Calculated results with some random noise added

compound	symmetry	case	method	remark	result
monoclinic HfO₂	P2₁/c	indium–niobium complex (In(Hf)–Nb(Hf))	approximate HSE06	-	binding energy (positive if they attract) (between neutral defects) 2.68 eV
sapphire (Al₂O₃)	-	lanthanum–yttrium complex (La(Al)–Y(Al))	approximate HSE06	-	binding energy (positive if they attract) (between neutral defects) -0.52 eV
HfZrO₄	Pc	magnesium–titanium complex (Mg(Hf)–Ti(Hf)), ordered mixed crystal	approximate HSE06	the host may rearrange around Mg_Hf–Ti_Hf(+2); the host may rearrange around Mg_Hf–Ti_Hf(+1)	transition level above valence band (+2/+1) 0.38 eV
rutile SnO2	P42/mnm	Zn on Sn's site next to Zn on Sn's site	approximate HSE06	the host may rearrange around Zn_Sn–Zn_Sn(0); the host may rearrange around Zn_Sn–Zn_Sn(-1)	transition level above valence band (0/-1) 1.01 eV
4H-SiC	P6₃mc	chlorine–phosphorus complex (Cl(C)–P(C))	approximate HSE06	-	transition level above valence band (+1/0) 2.91 eV
monoclinic ZrO₂	P2₁/c	calcium–nitrogen complex (Ca(Zr)–N(O))	approximate HSE06	Ca_Zr–N_O(+5) may not be converged; the host may rearrange around Ca_Zr(0)	binding energy (positive if they attract) (Ca_Zr(0) + N_O(+5) → Ca_Zr–N_O(+5)) 1.11 eV
wurtzite BeO	P6₃mc	gallium interstitial migration, q=+1	approximate r²SCAN	-	migration barrier (within the (0 0 1) plane) 1.42 eV
β-Si₃N₄	-	carbon–vacancy complex (C(Si)–Va(N))	approximate HSE06	C_Si–v_N can rearrange into a lower defect	transition level above valence band (0/-1) 3.88 eV